# ML estimates (not simulated directly)

ML-DFT (r2SCAN) gives TaMn14Rh [Cmmm, #65] a plasma frequency ωp of 2.79 eV.
ML-DFT (r2SCAN) gives KPaV2O8 [P-3m1, #164] a bulk modulus of 40.1 GPa.